Ir host with Pd solute at T = 550 K; ML-r2SCAN; free energy change per solute atom on segregation from the bulk to grain boundaries: -0.34 eV
Ni6Be4Hf5As5 (P6_3/mmc); ML-r2SCAN; formation energy: -0.72 eV per atom
La4Li5HN4 (R-3m); ML-r2SCAN; predicted E_g: 0.00 eV
Si3PCl (Pmn2_1); ML-r2SCAN; shear modulus μ: 18.1 GPa
wurtz-kesterite SnCdAg2S4, Li replacing Cd (LiCd), growth conditions giving the lowest defect formation energy; ML-r2SCAN+rVV10 with HSE06 band edges (remark: further charges may be stable); defect formation energy E^f for a mid-gap Fermi level: 0.33 eV
Sr4GeN4 (C2/c), Al replacing Ge (AlGe); an ML model of the study of a defect (r2SCAN, against HSE06's band edges) (remark: further charges may be stable); E_form (mid-gap Fermi level, growth conditions favoring the defect): 0.82 eV
AgYTe2(001) (P-42_1m) with a MgSc2S4(100) (Fd-3m) overlayer; ML-r2SCAN+rVV10 (remark: this method failed a lab check); work of separation: 0.73 J/m2
RhZnNa2F7 (Imma); ML-r2SCAN; effective mass (holes): 5.9 m₀
Ti3C (Pm-3n), (321)-oriented surface; ML-r2SCAN; E_surf: 2.23 J/m2
P4/mmm NbRu(101) on P-4m2 InGaSb2(112) [zincblende (110)], fit 3; ML-r2SCAN+rVV10 with HSE06 band edges (remark: this method failed a lab check); n-type SBH: -0.11 eV
ZnLa3BS7 (P6_3); ML-r2SCAN+rVV10; m_e*: 1.09 m₀
amorphous SiO2/HfO2 stack with an oxide layer whose cations are 50% neodymium and 50% lanthanum at a combined areal density of 10.9×10¹⁴ cm⁻²; ML-r2SCAN (remark: a learned potential made the glass; this method failed a lab check; the HfO2 is largely crystalline); threshold voltage shift: -0.621 V